Surrogate-model predictions

orthorhombic FeAl6(001) covered by rhombohedral Bi3Se4(0001) by ML-predicted r2SCAN+rVV10 -> work of separation 1.5 J/m²
tetragonal Nb3Si2(100) covered by cubic Nb3Sn(100) by ML-predicted r2SCAN+rVV10 -> work of separation 3.96 J/m²
C49 ZrSi2(021) covered by fcc Ni(111) by ML-predicted r2SCAN+rVV10 -> work of separation 3.65 J/m²
tetragonal Pt3Ge(101) covered by cubic CoSi2(110) by ML-predicted r2SCAN+rVV10 -> work of separation 3.46 J/m²
rhombohedral MgPdF6(01-12) covered by orthorhombic W2C(111) by ML-predicted r2SCAN+rVV10 (remark: this method failed a lab check: work of separation) -> work of separation 4.08 J/m²
Pbam Y4C5(010) on Im-3m Mo(100) by ML-predicted r2SCAN+rVV10 -> work of separation 4.04 J/m²
cubic BeS(100) covered by β-W(100) by ML-predicted r2SCAN+rVV10 (remark: this method failed a lab check: work of separation) -> work of separation 2.81 J/m²
cubic C(100) covered by TiO2(101) (I4_1/amd) by ML-predicted r2SCAN+rVV10 -> work of separation 2.85 J/m²
Rh(111) on Al2O3(100) (β-gallia type) by ML-predicted r2SCAN+rVV10 (remark: this method failed a lab check: a work of adhesion's change between two substrates) -> work of separation 0.79 J/m²
rhombohedral TlBiS2(0001) covered by SnSe(010) (Cmcm) by ML-predicted r2SCAN+rVV10 -> work of separation 0.28 J/m²
tetragonal SrNb4O6(001) covered by orthorhombic LaRh(010) by ML-predicted r2SCAN+rVV10 -> work of separation 2.44 J/m²
MAX-phase Zr2InN(10-10) covered by α-Ti2Se(100) by ML-predicted r2SCAN+rVV10 -> work of separation 2.5 J/m²
tetragonal CdAs2(100) covered by hexagonal Ru(10-10) by ML-predicted r2SCAN+rVV10 (remark: this method failed a lab check: work of separation) -> work of separation 2.53 J/m²
hexagonal MgTe(10-10) covered by bcc Mo(111) by ML-predicted r2SCAN+rVV10 (remark: this method failed a lab check: work of separation) -> work of separation 1.84 J/m²
trigonal BaMg2P2(0001) covered by rhombohedral Bi2Te3(0001) by ML-predicted r2SCAN+rVV10 -> work of separation 0.54 J/m²
tetragonal TiAl(101) covered by monoclinic CoGe(110) by ML-predicted r2SCAN+rVV10 -> work of separation 3.95 J/m²